Surrogate-model predictions

monoclinic hafnium(IV) oxide (P21/c, monoclinic), magnesium–rhenium defect pair (Mg_Hf–Re_Hf)
functional: ML-estimated HSE
binding energy (positive if they attract) (Mg_Hf(0) + Re_Hf(+3) → Mg_Hf–Re_Hf(+3)): 0.27 eV